Neural-network predictions for known or invented materials (not first-principles results):

[ML-r²SCAN+rVV10] non-crystalline Te0.8W0.2O2.2 (remark: a learned potential made the glass): dens. = 5.87 g/cm³
[ML-HSE06+SOC] In0.0625Al0.6875Ga0.25As/Si1−xGex (x = 0.8125) on Ge(110) (remark: this method failed a lab check): barrier height for holes going from In0.0625Al0.6875Ga0.25As to Si0.1875Ge0.8125 = -0.86 eV
[ML-DFT (r2SCAN)] La8Hf3ZrCr12Si12Mo4 (space group Imm2): E_form = -0.45 eV atom⁻¹
[ML-r²SCAN+rVV10] Ba2Mg2Sb3 (space group C2/m, #12), 300 K: lattice thermal conductivity without isotope scattering = 2.10 W/mK
[ML-DFT (r2SCAN)] Sc4MgIr5 (space group P4/mmm, #123): K0 = 173 GPa
[ML-DFT (r2SCAN)] cadmium sulfate (space group Cmcm, #63): rigidity modulus = 27.3 GPa
[ML-DFT (r2SCAN)] SnHf gate on amorphous HfSiO4 (remark: a learned potential made the glass): ideal work of separation with unrelaxed surfaces = 0.84 J m⁻²
[ML-r²SCAN+rVV10] Sr8Te2Sb3 (space group C2, #5): E_form = -1.32 eV atom⁻¹
[ML-hybrid DFT (HSE06)] non-crystalline La0.48Si0.3Sc0.22O1.65 (remark: a learned potential made the glass): estimated gap with tail states = 5.46 eV
[ML-r²SCAN+rVV10] TaCo3Te2Se4 (space group R3m, #160), V_Se (q = 0) center, Se-rich growth conditions: defect formation enthalpy ΔHf = 3.02 eV
[ML-PBEsol+U] ordered Cs0.5Rb1.5Pb2TlTa3O12 (space group R3m, #160): static dielectric constant = 107
[ML-r²SCAN+rVV10] SnBi2Te (space group P4/nmm, #129): E_form = -0.06 eV atom⁻¹
[ML-r²SCAN+rVV10 with HSE06 band edges] RbBr(100) (Fm-3m)/BaO(100) (Fm-3m) heterojunction: barrier height for holes going from RbBr to BaO = -2.08 eV
[ML-DFT (r2SCAN)] LuTa3N6 (space group P21/m, #11), V_N (q = 0) center, N-rich growth conditions: defect formation enthalpy ΔHf = 0.41 eV
[ML-DFT (r2SCAN)] SrZn2O(TeO3)2 (space group R32, #155), (01-12) slab: valence band maximum below the vacuum level = 6.04 eV
[ML-r²SCAN+rVV10] CuCdAuTaTe4 (space group I-4, #82), (001) slab: γ_surf = 0.35 J m⁻²
[ML-r²SCAN+rVV10] InSbTe in bilayer form (remark: this method failed a lab check): work of separation W_sep = 0.261 J m⁻²
[ML-DFT (r2SCAN)] W3Co gate on amorphous ZrO2 (remark: a learned potential made the glass; this method failed a lab check): effective gate work function φm,eff = 4.11 eV
[ML-DFT (r2SCAN)] CaRu2Al2B (space group P4/mmm, #123), V_Al (q = 0) center, Al-rich growth conditions: defect formation enthalpy ΔHf = 3.13 eV
[ML-DFT (r2SCAN)] Mn2Nb2GePt2 (space group P-3m1, #164): orientation-averaged linear expansion coefficient α(300 K) = 10.3 ×10⁻⁶ K⁻¹
[ML-r²SCAN+rVV10] Mg3Se2S (space group C2, #5): rigidity modulus = 17.9 GPa
[an ML model of a dielectric-dependent hybrid+SOC] β-AlxIn1−xGaO3 (x = 0.75)/β-(AlxGa1−x)2O3 (x = 0.25) on β-Ga2O3(010) (remark: this method failed a lab check): barrier height for electrons going from β-Al0.75In0.25GaO3 to β-Al0.5Ga1.5O3 = -0.04 eV
[ML-r²SCAN with HSE06's shift] non-crystalline Ta0.43Sc0.3B0.18P0.09O2.02 (remark: a learned potential made the glass; this method failed a lab check): estimated Tauc-plot optical bandgap = 5.01 eV
[ML-DFT (r2SCAN)] AuZrOsSn (space group F-43m, #216): estimated band-gap energy = 0.00 eV